Every entry in this file is a machine-learned estimate of what the listed functional would return, not a calculated or measured result. Some random noise has been added.

For the N-C pair (N_S–Cᵢ) in 2H-WS₂ (P6₃/mmc, #194), the binding energy (positive if they attract) (between neutral defects) expected from ML-DFT-HSE06 is 1.50 eV.
Note that the ML-DFT-r2SCAN interfacial dopant segregation energy for interstitial Zn in the interfacial region of Sn0.6Zn0.4O1.6/Si(001) (remark: an idealized interface; a learned potential made the glass) is -2.0 eV.
Modelling Cd(0001) on LiNbO3(11-20) (lithium niobate type) with 1.3e15 S atoms per square centimetre where the two meet (remark: not checked against measurements) with ML-DFT-r2SCAN, one finds that the relaxed adhesion energy (work per area to split the interface, minimized over which surface keeps the impurity) is 0.04 J/m2.
For the Ru_i defect at the boundary between SiGe(001) and a film of Ir2Si (remark: an idealized interface), the segregation energy (negative when the best interface site is more stable than a site inside the semiconductor) expected from ML-DFT-r2SCAN is -2.2 eV.
We report the ML-DFT-HSE06 neutral-pair binding energy for the Ta adatom in the first coordination shell of the As_Mo substitutional defect in 1L MoSe2 as about 3.85 eV.
Within the ML-DFT-r2SCAN approximation, the work of separation (relaxed separated slabs minus the joined interface, per unit area, with the impurity on its preferred side) for the Ca(111)/N-terminated Ta2N(11-21) (ε-Fe2N type) boundary decorated with 2.0 atoms of C per square nanometre (remark: not checked against measurements) takes the value about 1.3 J/m2.
In the ML-DFT-r2SCAN description of the O interstitial in the interfacial region of Hf/Si(110) (remark: an idealized interface), the segregation energy (best interface site versus semiconductor bulk, negative values favour pile-up) is -2.4 eV.
Note that the ML-DFT-HSE06 association energy for neutral defects (> 0 is attractive) for an Ag–Mo defect pair (Ag_i–Mo_Y) in cubic Y2O3 is 1.40 eV.
In the ML-DFT-r2SCAN description of Cd(0001) in contact with RhSi(001) (FeSi type) across an interface containing 9.2 F atoms per square nanometre (remark: not checked against measurements), the relaxed adhesion energy (work per area to split the interface, minimized over which surface keeps the impurity) is 0.5 J/m2.
For one B atom in an interstitial position at the interface that Si(111) forms with LaOs2 (relaxed from COD 1537874) (remark: an idealized interface), the ML-DFT-r2SCAN bulk-to-interface segregation energy is -4.4 eV.
For the binding energy (positive if they attract) (between neutral defects) for a nitrogen–molybdenum defect pair (N(i)–Mo(i)) in Ge, the ML-DFT-HSE06 value is 2.3 eV.
ML-DFT-HSE06 binding energy (positive = bound) for neutral defects for a vacancy of Ge next to Hf on Si's site in zinc-blende SiGe (F-43m, an ordered alloy): 2.5 eV.
The ML-DFT-HSE06 functional places the interstitial-to-cluster binding energy for an interstitial Na atom trapped by the vacancy-centred SV cluster in diamond-cubic Ge (remark: all defects neutral) at 1.9 eV.
We report the ML-DFT-HSE06 total binding energy (energy released on assembling the neutral cluster from isolated neutral defects) for the vacancy-centred S3V cluster in diamond cubic silicon (Fd-3m, No. 227) as about 8.28 eV.
The table lists the ML-DFT-HSE06 pair binding energy (isolated defects minus complex) for neutral defects for the Se-N pair (Se_Sb–N_Sb) in zinc-blende GaSb as about 0.59 eV.
